Values estimated by a neural network for possibly hypothetical materials (not simulated directly):

1. gallium sesquisulfide (Ga2S3) [Pnma, #62], Ga on the S site (GaS): ML-r2SCAN with HSE06 band edges (remark: further charges may be stable) (0/1-) CTL above the VBM 2.12 eV
2. WGd3La3O12 [P-1, #2]: ML-r2SCAN and HSE06 high-frequency dielectric constant 4.22
3. GaInLa2 [P4/mmm, #123], Vac_In migration, path: the easiest: ML-r2SCAN on a learned potential's paths migration energy ΔE_m 0.90 eV
4. Si7ZrO16 [P1], O vacancy: ML-hybrid DFT (HSE06) (remark: further charges may be stable) (1+/0) CTL above the VBM 2.61 eV
5. MnAs3 [Pm-3m, #221], (111) facet: ML-DFT (r2SCAN) specific surface energy 0.34 J/m²
6. double perovskite strontium yttrium niobate: ML-DFT (r2SCAN) average LTC at 300 K excluding isotope scattering, from r2SCAN Boltzmann transport calculations 2.86 W/(m·K)
7. amorphous Ge69Si12Te19: ML-r2SCAN+rVV10 (remark: a learned potential made the glass) ΔE_f 0.16 eV per atom
8. SnAgY [P63mc, #186], interchange of one Ag atom and one Sn atom, charge: 0: ML-DFT (r2SCAN) formation energy of a close antisite pair 1.92 eV
9. Mn2CoO6 [Cmce, #64]: ML-hybrid DFT (HSE06) predicted band gap 2.72 eV
10. WMo [Cmmm], (101) surface: ML-DFT (r2SCAN) specific surface energy 3.47 J/m²
11. Hf4ThC5 [R-3m, #166], Hf diffusing interstitially, path: the easiest: ML-r2SCAN on a learned potential's paths migration energy ΔE_m 1.49 eV
12. La2Sc2Pt15 [R-3m]: ML-DFT (r2SCAN) predicted band gap 0.00 eV
13. junction between potassium niobate and KxAg1−xTaO3 (x = 0.5) grown on BiAl0.75Sc0.25O3(001): an ML model of a dielectric-dependent hybrid+SOC (remark: this method failed a lab check) valence band step from K0.5Ag0.5TaO3 to KNbO3 -0.44 eV
14. amorphous titanium boron oxynitride (Ti0.63B0.37O1.232N0.389): ML-DFT (r2SCAN) (remark: a learned potential made the glass) ε(0) 19.8
15. Rb3Y3HfS8 [R-3m], (10-14) surface, from the bulk band edges: ML-r2SCAN+rVV10 ionisation energy 5.03 eV
16. rhenium monosilicide in contact with 3C-SiC(001): ML-r2SCAN with HSE06 band edges (remark: this method failed a lab check) n-SBH 0.50 eV
17. junction between β-Al0.75In0.5Ga0.75O3 and β-AlGaO3 grown on β-Ga2O3(010): an ML model of a dielectric-dependent hybrid+SOC (remark: this method failed a lab check) valence band step from β-AlGaO3 to β-Al0.75In0.5Ga0.75O3 0.05 eV
18. SrCaGe(100) with a chromium monoboride (010) overlayer: ML-r2SCAN+rVV10 with HSE06 band edges (remark: this method failed a lab check) n-SBH 0.29 eV
19. a-ZrO2/W3Cd interface: ML-DFT (r2SCAN) (remark: a learned potential made the glass; this method failed a lab check) metal gate effective work function 3.98 eV
20. ReRuO6 [R-3, #148]: ML-DFT (r2SCAN) elastic shear modulus 75 GPa
21. CuZrSc3P5 [P42/m, #84]: ML-r2SCAN+rVV10 predicted band gap 0.00 eV
22. Al0.0625Ga0.9375N/In0.1875Al0.8125N on AlN(0001): ML-HSE06+SOC (remark: this method failed a lab check) conduction band step from Al0.0625Ga0.9375N to In0.1875Al0.8125N 0.14 eV
23. amorphous Al56As30Y14 oxynitride with 11% N: ML-DFT (r2SCAN) (remark: a learned potential made the glass) predicted bandgap with tail states 3.34 eV
24. Cu4Ti2Zr [I4/mmm, #139]: ML-r2SCAN, quasi-harmonic to first order r²SCAN orientation-averaged coefficient of linear thermal expansion at 300 K 10.6 ×10⁻⁶ K⁻¹
25. FeLaGe9N14 [P3121, #152], (10-11) facet: ML-DFT (r2SCAN) ionisation energy 4.95 eV
26. a-Te0.59Ge0.23Sb0.18: ML-r2SCAN with HSE06's shift (remark: a learned potential made the glass; this method failed a lab check) predicted E_g (Tauc) 0.52 eV
27. B17H17N3O [P21, #4]: ML-hybrid DFT (HSE06) predicted band gap 4.32 eV
28. Ga2CuBa8 [C2/m, #12]: ML-DFT (r2SCAN) elastic shear modulus 7.5 GPa
29. amorphous Ba88Ti12 oxide: ML-r2SCAN+rVV10 (remark: a learned potential made the glass) ΔE_f -2.95 eV per atom
30. Tm2YPO7 [Cmmm, #65]: ML-r2SCAN+U bulk modulus K 185 GPa
31. WAl3 [Fm-3m, #225], (111) facet: ML-r2SCAN+rVV10 workfunction 4.35 eV
32. Ba4SiP4 [P42/nmc], Ba migration by the vacancy mechanism, charge: 3, path: the easiest: ML-HSE06 on a learned potential's paths migration energy ΔE_m 0.87 eV